ML estimates.

We ran ML-r2SCAN+rVV10 on Er3O3SeF (R-3m) and found that its formation energy is -3.8 eV atom⁻¹.
When Cd2HgHfSe5 (Cmc21) is calculated with ML-r2SCAN+rVV10, the m_h is 0.8 m0.
When the neutral O vacancy in MgRuSbO6 (P4_2nm) (oxygen chemical potential at its upper limit) is calculated with ML-DFT-HSE06, the energy of formation is 3.0 eV.
We ran ML-r2SCAN+rVV10 with HSE06 band edges on Pt3Sn(111) on a baddeleyite-type HfO2(111) substrate and found that its n-type SBH is 2.3 eV.
When a film of RhPb2 on 6H-SiC(0001) is calculated with ML-DFT-r2SCAN, the interface energy per unit area is 1.2 J/m2.
When amorphous Ge–Sb–Se (17 at.% Ge, 16 at.% Sb and 67 at.% Se) is calculated with ML-r2SCAN+D3 (remark: a learned potential made the glass), the E_form is -0.2 eV atom⁻¹.
We ran an ML model of a dielectric-dependent hybrid with spin–orbit coupling on the La0.5Y0.5ScO3/BaTiO3 heterojunction, pseudomorphic on NdScO3(001) (remark: this method failed a lab check) and found that its valence band lineup (La0.5Y0.5ScO3 measured from BaTiO3) is -0.3 eV.
When MnNiAg (P3m1) is calculated with ML-r2SCAN, quasi-harmonic to first order, the mean linear thermal expansion coefficient at room temperature from r2SCAN is 16 ×10⁻⁶ K⁻¹.
We ran ML-DFT-HSE06 on Na3Cu(CO3)(AsO4) (P21/m) and found that its estimated VBM–CBM gap is 4.0 eV.
When La2Nb3Sb2(1 1 0) surface (I2_13) is calculated with an ML model of the study of adsorption in HSE06+D4 (starting from r2SCAN's structures), the CO adsorption energy (HSE06+D4) is -3.0 eV.
When a film of ScCo on CdTe(001) is calculated with ML-r2SCAN with HSE06 band edges (remark: this method failed a lab check), the n-type SBH is 0.2 eV.
We ran ML-DFT-r2SCAN on Sc12V15Fe3Mo5W(0001) surface (P3m1) and found that its workfunction is 3.1 eV.
We ran ML-DFT-r2SCAN on dilute-limit In incorporation in fcc gallium and found that its solution energy relative to the elemental solute is 0.5 eV.
We ran ML-r2SCAN+U on K2Ni(H2As2O7)2·2H2O(0 0 1) surface (P-1) (from the bulk band edges) and found that its VBM depth below vacuum is 7.3 eV.
We ran ML-r2SCAN+rVV10 on the Cu3Au(111)–monolayer HfSe2 interface and found that its unrelaxed work of adhesion is 0.8 J/m2.
When the Sb(0001)–monolayer ZrS3 interface is calculated with ML-r2SCAN+rVV10, the unrelaxed work of adhesion is 0.3 J/m2.